Task: estimate the ML-r2SCAN+rVV10 result for bilayer BiTe2Se (remark: this method failed a lab check).
Answer: work of separation 0.36 J/m²